At room temperature the ML-estimated thermal conductivity κ of LaBaSeO is approximately 18 W/(m K).

At room temperature the ML-estimated thermal conductivity κ of potassium metatitanate is approximately 2.0 W/(m K).

At room temperature the ML-estimated thermal conductivity κ of Br6K2S is approximately 0.9 W/(m K).

At room temperature the ML-estimated thermal conductivity κ of Br0.5Cl0.5Tl is approximately 1.2 W/(m K).

At room temperature the ML-estimated thermal conductivity κ of Cs3TcCl7 is approximately 0.36 W/(m K).

At room temperature the ML-estimated thermal conductivity κ of Zn0.08Si0.92 is approximately 11 W/(m K).

At room temperature the ML-estimated thermal conductivity κ of bismuth stannate is approximately 1.6 W/(m K).

At room temperature the ML-estimated thermal conductivity κ of Li2PdS2 is approximately 2.6 W/(m K).

At room temperature the ML-estimated thermal conductivity κ of Zr6MnTe2 is approximately 8 W/(m K).

At room temperature the ML-estimated thermal conductivity κ of Sr2.958Mn0.003Fe0.099Al1.94Si2.97Ge0.03O12 is approximately 8 W/(m K).

At room temperature the ML-estimated thermal conductivity κ of tin tetrachloride is approximately 1.3 W/(m K).

At room temperature the ML-estimated thermal conductivity κ of KScW2O8 is approximately 4.7 W/(m K).